These calculated values have been blurred a little, so none is exact

We ran approximate HSE06 hybrid DFT on a N_{O} center in β-Ga₂O₃ and found that its transition level above valence band (+4/+2) is 1.14 eV.
When C on N's site next to C on Si's site in β-Si3N4 (P63/m) is calculated with approximate HSE06 hybrid DFT, the binding energy (positive if they attract) (C_N(+1) + C_Si(0) → C_N–C_Si(+1)) is 0.74 eV.
We ran approximate HSE06 hybrid DFT on Va_{In}-C_{P} in zinc-blende InP (F4̄3m, #216) (remark: C_P–v_In(+1) can rearrange into a lower defect; C_P–v_In(0) can rearrange into a lower defect; C_P–v_In can rearrange into a lower defect) and found that its transition level above valence band (+1/0) is 0.35 eV.
When Ti_{Hf}-Si_{Hf} in monoclinic HfO₂ (P2₁/c, #14) is calculated with approximate HSE06 hybrid DFT (remark: the host may rearrange around Si_Hf–Ti_Hf(+2)), the transition level above valence band (+2/+1) is 0.23 eV.
When a pair made of a vanadium dopant on a Si site and a Ga dopant on a Si site in 4H-SiC is calculated with approximate HSE06 hybrid DFT, the binding energy (positive if they attract) (Ga_Si(-1) + vanadium_Si(+1) → Ga_Si–vanadium_Si(0)) is 0.95 eV.
When Va_{Si}-P_{Si} in zircon (ZrSiO₄) is calculated with approximate HSE06 hybrid DFT (remark: P_Si–v_Si can rearrange into a lower defect; v_Si can rearrange into a lower defect), the binding energy (positive if they attract) (Fermi level at mid-gap) is 1.07 eV.
We ran approximate HSE06 hybrid DFT on Va_{Si}-C_{Si} in zinc-blende Si₀.₅Ge₀.₅ (compositionally ordered alloy) (remark: C_Si–v_Si(0) can rearrange into a lower defect; C_Si–v_Si can rearrange into a lower defect; C_Si(0) can rearrange into a lower defect) and found that its binding energy (positive if they attract) (between neutral defects) is -0.21 eV.
We ran approximate HSE06 hybrid DFT on W_{Hf}-Ga_{Hf} in ordered Hf₀.₅Zr₀.₅O₂ (Pc, #7) (compositionally ordered alloy) (remark: a level of Ga_Hf–W_Hf may be missing) and found that its binding energy (positive if they attract) (Ga_Hf(0) + W_Hf(+2) → Ga_Hf–W_Hf(+2)) is 0.39 eV.
We ran approximate HSE06 hybrid DFT on Naᵢ-Ga_{Si} in alpha-quartz SiO₂ (remark: the host may rearrange around Ga_Si–Na_i(-2); Ga_Si–Na_i(-2) may not be converged; some electrons of Ga_Si–Na_i(-2) may be the host's own) and found that its transition level below conduction band (0/-2) is 1.04 eV.
When Sn_{Ge}-Al_{Ge} in diamond-cubic Ge is calculated with approximate HSE06 hybrid DFT, the binding energy (positive if they attract) (Fermi level at mid-gap) is 0.06 eV.
We ran approximate HSE06 hybrid DFT on Be migration by the interstitial mechanism in HfSiO4 (I41/amd) (zircon-type, charge +2) and found that its migration barrier (along [0 0 1]) is 0.16 eV.
When In-vacancy-assisted migration of In-site Ca in bixbyite In₂O₃ (q = -4) is calculated with approximate r2SCAN meta-GGA (remark: The guest and the vacancy have formal charges of one sign, so they may repel, and be kept together only by the definition), the migration barrier (in all three dimensions) is 2.12 eV.
When Ti_{Mg}-B_{Mg} in MgO (Fm3̄m, #225) is calculated with approximate HSE06 hybrid DFT (remark: B_Mg–Ti_Mg can rearrange into a lower defect), the binding energy (positive if they attract) (between neutral defects) is 0.28 eV.
We ran approximate HSE06 hybrid DFT on As on Ge's site next to Si on Ge's site in rutile GeO2 (P42/mnm) and found that its binding energy (positive if they attract) (between neutral defects) is -0.25 eV.
We ran approximate HSE06 hybrid DFT on H hopping between interstitial positions in diamond-cubic C (q = -1) and found that its migration barrier (in all three dimensions) is 2.28 eV.
We ran approximate HSE06 hybrid DFT on Va_{O}-Y_{Al} in alpha-Al₂O₃ (remark: a lower state of Y_Al–v_O(+3) may be missing) and found that its binding energy (positive if they attract) (Y_Al(+1) + v_O(+2) → Y_Al–v_O(+3)) is 0.65 eV.
We ran approximate HSE06 hybrid DFT on Va_{N}-Va_{Al} in 2H-AlN and found that its transition level above valence band (-1/-2) is 2.56 eV.
We ran approximate HSE06 hybrid DFT on Fᵢ-Al_{Ga} in InGaZnO₄ (P2/m, #10) (compositionally ordered alloy) (remark: Al_Ga–F_i can rearrange into a lower defect) and found that its transition level above valence band (0/-1) is 1.31 eV.
When Ta_{Zr}-Sr_{Zr} in baddeleyite (ZrO₂) is calculated with approximate HSE06 hybrid DFT, the binding energy (positive if they attract) (Sr_Zr(-2) + Ta_Zr(+1) → Sr_Zr–Ta_Zr(-1)) is 0.4 eV.
When Va_{As}-Va_{Al} in zinc-blende AlAs is calculated with approximate HSE06 hybrid DFT (remark: v_Al can rearrange into a lower defect), the binding energy (positive if they attract) (v_Al(0) + v_As(+2) → v_Al–v_As(+2)) is 2.43 eV.
We ran approximate r2SCAN meta-GGA on N hopping between interstitial positions in zinc-blende GaAs (q = -1) and found that its migration barrier (in all three dimensions) is 1.47 eV.
We ran approximate HSE06 hybrid DFT on Gaᵢ-In_{Ga} in wurtzite GaN (P6₃mc, #186) and found that its binding energy (positive if they attract) (between neutral defects) is 0.05 eV.
When Cr hopping between interstitial positions in hexagonal BN (q = 0) is calculated with approximate r2SCAN meta-GGA (remark: At the highest saddle the closed shell isn't the lowest electronic state; If the spin changes on the way, to 4 unpaired electrons, the barrier in r2SCAN could be as low as 0.35 eV; If the spin changes on the way, to 4 unpaired electrons, the barrier in HSE06 could be as low as 0.19 eV; If the spin changes on the way, to 2 unpaired electrons, the barrier in r2SCAN in the smaller cell could be as low as 1.31 eV), the migration barrier (within the (0 0 1) plane) is 2.24 eV.
When Cuᵢ-Ga_{Si} in diamond cubic Si is calculated with approximate HSE06 hybrid DFT, the binding energy (positive if they attract) (between neutral defects) is 1.67 eV.